Approximate values from a learned model for real and hypothetical materials (not first-principles results)

amorphous SiO2/HfO2 with an oxide layer of 75% B and 25% Sm | ML-r²SCAN (remark: a learned potential made the glass; this method failed a lab check; the HfO2 is largely crystalline) | gate threshold voltage shift: -0.273 V
amorphous SiO<sub>2</sub>–HfO<sub>2</sub> dielectric stack incorporating a layer of Sc–Sr–O with cation fractions of 75% Sc and 25% Sr | ML-r²SCAN (remark: a learned potential made the glass; this method failed a lab check; the HfO2 is largely crystalline) | gate threshold voltage shift: -0.453 V
a-SiO<sub>2</sub>/a-HfO<sub>2</sub> (Pa oxide layer, 3.6×10¹⁴ cations cm⁻²) | ML-r²SCAN (remark: a learned potential made the glass; this method failed a lab check; the HfO2 is largely crystalline) | gate threshold voltage shift: -0.213 V
amorphous SiO<sub>2</sub>–HfO<sub>2</sub> dielectric stack incorporating a layer of Ac–Sr–O with cation fractions of 50% Ac and 50% Sr | ML-r²SCAN (remark: a learned potential made the glass; this method failed a lab check; the HfO2 is largely crystalline) | gate threshold voltage shift: -0.920 V
amorphous SiO<sub>2</sub>–HfO<sub>2</sub> dielectric stack incorporating a layer of P–Ce–O with cation fractions of 75% P and 25% Ce | ML-r²SCAN (remark: a learned potential made the glass; this method failed a lab check; the HfO2 is largely crystalline) | gate threshold voltage shift: -0.635 V
amorphous SiO<sub>2</sub>–HfO<sub>2</sub> dielectric stack incorporating a layer of Lu–Sm–O with cation fractions of 75% Lu and 25% Sm | ML-r²SCAN (remark: a learned potential made the glass; this method failed a lab check; the HfO2 is largely crystalline) | gate threshold voltage shift: -0.300 V
amorphous SiO<sub>2</sub>–HfO<sub>2</sub> dielectric stack incorporating a layer of Ce–Sn–O with cation fractions of 50% Ce and 50% Sn | ML-r²SCAN (remark: a learned potential made the glass; this method failed a lab check; the HfO2 is largely crystalline) | gate threshold voltage shift: -0.310 V
amorphous SiO<sub>2</sub>–HfO<sub>2</sub> dielectric stack incorporating a layer of C–Li–O with cation fractions of 50% C and 50% Li | ML-r²SCAN (remark: a learned potential made the glass; this method failed a lab check; the HfO2 is largely crystalline) | gate threshold voltage shift: -0.936 V
amorphous SiO<sub>2</sub>–HfO<sub>2</sub> dielectric stack incorporating a layer of Be–Ra–O with cation fractions of 50% Be and 50% Ra | ML-r²SCAN (remark: a learned potential made the glass; this method failed a lab check; the HfO2 is largely crystalline) | gate threshold voltage shift: -0.669 V
amorphous SiO<sub>2</sub>–HfO<sub>2</sub> dielectric stack incorporating a layer of U–V–O with cation fractions of 75% U and 25% V | ML-r²SCAN (remark: a learned potential made the glass; this method failed a lab check; the HfO2 is largely crystalline) | gate threshold voltage shift: -0.254 V
amorphous SiO<sub>2</sub>–HfO<sub>2</sub> dielectric stack incorporating a layer of Ca–Ta–O with cation fractions of 75% Ca and 25% Ta | ML-r²SCAN (remark: a learned potential made the glass; this method failed a lab check; the HfO2 is largely crystalline) | gate threshold voltage shift: -0.703 V
amorphous SiO<sub>2</sub>–HfO<sub>2</sub> dielectric stack incorporating a layer of Na–Be–O with cation fractions of 75% Na and 25% Be | ML-r²SCAN (remark: a learned potential made the glass; this method failed a lab check; the HfO2 is largely crystalline) | gate threshold voltage shift: -1.317 V
amorphous SiO<sub>2</sub>–HfO<sub>2</sub> dielectric stack incorporating a layer of Sr–La–O with cation fractions of 50% Sr and 50% La | ML-r²SCAN (remark: a learned potential made the glass; this method failed a lab check; the HfO2 is largely crystalline) | gate threshold voltage shift: -0.947 V
amorphous SiO<sub>2</sub>–HfO<sub>2</sub> dielectric stack incorporating a layer of La–W–O with cation fractions of 75% La and 25% W | ML-r²SCAN (remark: a learned potential made the glass; this method failed a lab check; the HfO2 is largely crystalline) | gate threshold voltage shift: -0.503 V
amorphous SiO<sub>2</sub>–HfO<sub>2</sub> dielectric stack incorporating a layer of Na–Ba–O with cation fractions of 75% Na and 25% Ba | ML-r²SCAN (remark: a learned potential made the glass; this method failed a lab check; the HfO2 is largely crystalline) | gate threshold voltage shift: -1.575 V
amorphous SiO<sub>2</sub>–HfO<sub>2</sub> dielectric stack incorporating a layer of Ga–Lu–O with cation fractions of 50% Ga and 50% Lu | ML-r²SCAN (remark: a learned potential made the glass; this method failed a lab check; the HfO2 is largely crystalline) | gate threshold voltage shift: -0.078 V